Estimates, from a fitted model

# ML-estimated indentation hardness [GPa]; ML-estimated formation energy [eV/atom]
CrGe4 | 5.2 0.00
Cd3Cl2O2 | 1.43 -1.37
Cu0.55In0.05Sn0.388Ge0.012 (P6_3/mmc) | 4.24 -0.06
Zr0.54Ti0.46B2 | 23.5 -1.08
Zr3Cu | 4.35 -0.14
NbWO2 | 12.3 -1.83
WIr5 | 5.7 -0.20
InCo3 | 3.27 0.02
CrAsO4 (P6/mmm) | 10.4 -1.84
Mn2RhGe | 5.6 -0.37
Co2GaAs3 | 6.8 -0.32
Ba2YNbSe6 | 2.41 -1.76
CoRuMnGe | 7.3 -0.30
Yb6Fe7 | 2.30 -0.07
PbCr2Te2S2 | 2.14 -0.58
Nd0.4Y0.6 (R-3m) | 0.56 -0.07
Ti0.57Ta0.43B | 25.3 -0.93
Y7As3 | 3.77 -1.09
K2CoO4 | 2.32 -1.28
AgB2 | 13.8 0.17
Sm4.31Co0.93Mg0.69 | 1.85 -0.12
Ta0.35Ni0.65C (Fm-3m) | 13.8 -0.12
BaAs6 | 2.32 -0.39
AsIr | 7.3 -0.33
TbAl3Ga4O12 (R32) | 15.6 -2.92
ScSi12 (I4/mmm) | 8.5 -0.08
Rb5Se8 | 0.95 -0.90
Cu0.825Ag0.275Pt0.83Pd0.14Bi0.97S2.96 | 1.46 -0.39
Pt0.5Re0.5 | 4.48 -0.17
SnC | 13.2 0.49
GaSbS4 | 1.95 -0.47
BeAl2GeS6 | 4.69 -1.04